1. ordered Mg0.25Cd0.75Se [P-43m, no. 215], indium atom occupying a cadmium lattice site: ML-DD-RSH-CAM (remark: further charges may be stable) (+1/0) CTL above the VBM 2.64 eV